Predictions of a model fitted to DFT for known or invented materials:

Hf3Cr6Ag6Se11S7 (P2/c), Se vacancy; ML-r²SCAN with HSE06 band edges (remark: further charges may be stable); (-1/0) thermodynamic transition level above the valence band edge: 0.94 eV
Ge5S6 (C2/m), sulfur vacancy; ML-HSE06 (remark: further charges may be stable); (-1/0) thermodynamic transition level above the valence band edge: 0.76 eV
Al15Ge16O48B (P3), substitutional nitrogen on the oxygen site; ML-r²SCAN with HSE06 band edges (remark: further charges may be stable); (-1/0) thermodynamic transition level above the valence band edge: 1.97 eV
YNbO4 (yttrium niobate) (C2/c), interstitial hydrogen; ML-DD-RSH-CAM (remark: further charges may be stable); (-1/0) thermodynamic transition level above the valence band edge: 5.08 eV